Values estimated by a neural network for possibly hypothetical materials

According to ML-HSE06, cubic Sr2YSbO6 (#225) has an optical reflectivity at photon energies below E_g of 0.094.
According to ML-r2SCAN+rVV10 shifted to the HSE06 gap, triclinic Cu4GeTe3CS3 (#2) has a zero-frequency electronic refractive index of 3.54.
At the ML-r2SCAN level, hexagonal Y2InSi3 (yttrium indium silicide) (#191) shows a root-mean-square Fermi velocity of 6.25 ×10⁵ m/s.
At the ML-r2SCAN level, tetragonal Rh4Cu3Sb (rhodium copper antimonide) (#139) shows an elastic stiffness constant C12 of 112 GPa.